ML-r2SCAN+rVV10, quasi-harmonic to first order predicts that KAgCd in Imma has a r²SCAN orientation-averaged coefficient of linear thermal expansion at room temperature of 26.6 ppm/°C.
ML-r2SCAN, quasi-harmonic to first order gives Mg3Ga12As14 in P3m1 a r²SCAN orientation-averaged coefficient of linear thermal expansion at room temperature of 6.6 ppm/°C.
ML-DFT-r2SCAN predicts that NaY2Al7C7 in P6_3/mmc has a mean linear CTE at room temperature of 7.3 ppm/°C.
ML-r2SCAN, quasi-harmonic to first order predicts that BaPd3Sn2 in R-3 has a r²SCAN orientation-averaged coefficient of linear thermal expansion at room temperature of 14.8 ppm/°C.
ML-r2SCAN, quasi-harmonic to first order gives CoZn4Cr in C2 a r²SCAN orientation-averaged coefficient of linear thermal expansion at room temperature of 17.9 ppm/°C.
ML-r2SCAN, quasi-harmonic to first order predicts that La2Ir3PdAl4 in P-4m2 has a r²SCAN orientation-averaged coefficient of linear thermal expansion at room temperature of 9.0 ppm/°C.
ML-r2SCAN, quasi-harmonic to first order predicts that Ti4NbCo5 in P4/mmm has a r²SCAN orientation-averaged coefficient of linear thermal expansion at room temperature of 7.5 ppm/°C.
ML-DFT-r2SCAN predicts that Hf6WO6N6 in Cmc2_1 has a mean linear CTE at room temperature of 4.3 ppm/°C.
ML-r2SCAN, quasi-harmonic to first order gives Ba6IrAu3 in P21/c a r²SCAN orientation-averaged coefficient of linear thermal expansion at room temperature of 15.6 ppm/°C.
ML-r2SCAN, quasi-harmonic to first order gives BiAs3O6 in P-1 a r²SCAN orientation-averaged coefficient of linear thermal expansion at room temperature of 15.7 ppm/°C.
ML-r2SCAN+rVV10 predicts that Cu2BeGeTe4 in I-42m has a mean linear CTE at room temperature of 9.1 ppm/°C.
ML-DFT-r2SCAN predicts that Zr5SiGe2O in Fmm2 has a mean linear CTE at room temperature of 8.2 ppm/°C.
ML-DFT-r2SCAN gives MgAl10O16 in R3m a mean linear CTE at room temperature of 4.8 ppm/°C.
ML-r2SCAN+rVV10, quasi-harmonic to first order predicts that SnONH in C2/m has a r²SCAN orientation-averaged coefficient of linear thermal expansion at room temperature of 6.6 ppm/°C.
ML-DFT-r2SCAN gives TaSiN3 in Pca2_1 a mean linear CTE at room temperature of 3.0 ppm/°C.
ML-r2SCAN+rVV10, quasi-harmonic to first order gives RbK2Na9Sb4 in P4/mmm a r²SCAN orientation-averaged coefficient of linear thermal expansion at room temperature of 37.4 ppm/°C.
ML-r2SCAN, quasi-harmonic to first order predicts that Zn4Al6O13 in I-43m has a r²SCAN orientation-averaged coefficient of linear thermal expansion at room temperature of 1.9 ppm/°C.
ML-r2SCAN, quasi-harmonic to first order gives TiSn3O8 in P2/m a r²SCAN orientation-averaged coefficient of linear thermal expansion at room temperature of 4.3 ppm/°C.
ML-r2SCAN, quasi-harmonic to first order gives LaBiZnO4 in P2_12_12_1 a r²SCAN orientation-averaged coefficient of linear thermal expansion at room temperature of 8.3 ppm/°C.
ML-DFT-r2SCAN gives ordered Zr0.75Ti0.25N in P-6m2 a mean linear CTE at room temperature of 6.6 ppm/°C.
ML-DFT-r2SCAN gives Zr3Sn2C2 in P-3m1 a mean linear CTE at room temperature of 8.6 ppm/°C.
ML-r2SCAN+rVV10 predicts that MgGe2Se5 in I-42d has a mean linear CTE at room temperature of 9.8 ppm/°C.
ML-DFT-r2SCAN gives YTe in P63/mmc a mean linear CTE at room temperature of 12.3 ppm/°C.
ML-r2SCAN, quasi-harmonic to first order gives Mo3Au2N2 in P-3m1 a r²SCAN orientation-averaged coefficient of linear thermal expansion at room temperature of 9.2 ppm/°C.